ML-DD-RSH-CAM predicts that the O self-interstitial in BaAl<sub>4</sub>O<sub>7</sub> [Pnma] (remark: further charges may be stable) has a trap level E<sub>t</sub> − E<sub>v</sub> (0/1+) of 2.56 eV.

ML-HSE06 gives Ca on O's site in BaMo4O8(PO4)2 [I-42m] (remark: further charges may be stable) a trap level E<sub>t</sub> − E<sub>v</sub> (0/1+) of 1.69 eV.

ML-HSE06 predicts that a N-on-O substitution in MgSiO<sub>3</sub> [Cmme] (remark: further charges may be stable) has a trap level E<sub>t</sub> − E<sub>v</sub> (0/1+) of 0.96 eV.

ML-HSE06 gives interstitial H in columbite MgNb<sub>2</sub>O<sub>6</sub> (remark: further charges may be stable) a trap level E<sub>t</sub> − E<sub>v</sub> (0/1+) of 4.19 eV.

ML-HSE06 gives a S-on-N substitution in MgGa<sub>2</sub>GeN<sub>4</sub> [I-42m] (remark: further charges may be stable) a trap level E<sub>t</sub> − E<sub>v</sub> (0/1+) of 3.42 eV.

ML-DD-RSH-CAM gives a vacant O site in Mg<sub>3</sub>SiO [Pnma] (remark: further charges may be stable) a trap level E<sub>t</sub> − E<sub>v</sub> (0/1+) of 0.18 eV.

ML-HSE06 gives N on Se's site in AgCdInSe3 [Cm] (remark: further charges may be stable) a trap level E<sub>t</sub> − E<sub>v</sub> (0/1+) of 0.01 eV.

ML-HSE06 gives C on O's site in Hf2ON2 [I4/mmm] (remark: further charges may be stable) a trap level E<sub>t</sub> − E<sub>v</sub> (0/1+) of 0.68 eV.

ML-r²SCAN+rVV10 with HSE06 band edges gives Bi on the S site in RbBiS<sub>2</sub> [R-3m] (remark: further charges may be stable) a trap level E<sub>t</sub> − E<sub>v</sub> (0/1+) of 1.01 eV.

ML-HSE06 gives a Se-on-N substitution in Ac<sub>2</sub>AlSi<sub>9</sub>N<sub>15</sub> [I-4m2] (remark: further charges may be stable) a trap level E<sub>t</sub> − E<sub>v</sub> (0/1+) of 3.89 eV.

ML-r²SCAN with HSE06 band edges gives N on Si's site in BeZnSi2As4 [I-4] (remark: further charges may be stable) a trap level E<sub>t</sub> − E<sub>v</sub> (0/1+) of 0.51 eV.

ML-HSE06 predicts that a Hg-on-In substitution in ZnInAlO<sub>4</sub> [Cmcm] (remark: further charges may be stable) has a trap level E<sub>t</sub> − E<sub>v</sub> (0/1+) of 0.03 eV.

ML-HSE06 predicts that a Se-on-P substitution in CoP<sub>2</sub> [P2<sub>1</sub>/c] (remark: further charges may be stable) has a trap level E<sub>t</sub> − E<sub>v</sub> (0/1+) of 0.67 eV.

ML-HSE06 predicts that interstitial H in AgIn<sub>5</sub>Se<sub>8</sub> [P-42m] (remark: further charges may be stable) has a trap level E<sub>t</sub> − E<sub>v</sub> (0/1+) of 1.17 eV.

ML-r²SCAN with HSE06 band edges predicts that Ti on Ta's site in Ca2Ta2Se7 [I4cm] (remark: further charges may be stable) has a trap level E<sub>t</sub> − E<sub>v</sub> (0/1+) of 0.15 eV.

ML-HSE06 predicts that a Rh-on-Zn substitution in kesterite Ag<sub>2</sub>ZnSiSe<sub>4</sub> (remark: further charges may be stable) has a trap level E<sub>t</sub> − E<sub>v</sub> (0/1+) of 0.37 eV.

ML-HSE06 predicts that interstitial H in CdSnAsP [I2<sub>1</sub>2<sub>1</sub>2<sub>1</sub>] (remark: further charges may be stable) has a trap level E<sub>t</sub> − E<sub>v</sub> (0/1+) of 0.72 eV.

ML-DD-RSH-CAM predicts that W on Nb's site in Mg4Nb2O9 [P-3c1] (remark: further charges may be stable) has a trap level E<sub>t</sub> − E<sub>v</sub> (0/1+) of 4.93 eV.

ML-HSE06 predicts that interstitial S in Mg3MoS6 [R-3] (remark: further charges may be stable) has a trap level E<sub>t</sub> − E<sub>v</sub> (0/1+) of 0.71 eV.

ML-HSE06 gives interstitial H in CdGeN<sub>2</sub> [I-42d] (remark: further charges may be stable) a trap level E<sub>t</sub> − E<sub>v</sub> (0/1+) of 2.02 eV.

ML-r²SCAN with HSE06 band edges predicts that a S-on-O substitution in Sr<sub>2</sub>Fe<sub>2</sub>Ag<sub>2</sub>O<sub>2</sub>F<sub>9</sub> [R-3] (remark: further charges may be stable) has a trap level E<sub>t</sub> − E<sub>v</sub> (0/1+) of 0.66 eV.

ML-DD-RSH-CAM predicts that a vacant N site in SrNdSiN<sub>3</sub> [P-1] (remark: further charges may be stable; 4f levels left out) has a trap level E<sub>t</sub> − E<sub>v</sub> (0/1+) of 3.08 eV.

ML-HSE06 predicts that Cl on O's site in Cs3AlO3 [P21/c] (remark: further charges may be stable) has a trap level E<sub>t</sub> − E<sub>v</sub> (0/1+) of 3.96 eV.

ML-HSE06 gives a Cl-on-S substitution in Mg<sub>3</sub>Se<sub>2</sub>S [Cc] (remark: further charges may be stable) a trap level E<sub>t</sub> − E<sub>v</sub> (0/1+) of 3.73 eV.